Crystal; Method; Areal energy density of the interface [J/m^2]
film of Sc5Si3 on Si (100), with interfacial Ca; ML-r2SCAN; 0.7
Hf3Si2 on α-Ga2O3(0001); ML-r2SCAN; -3.5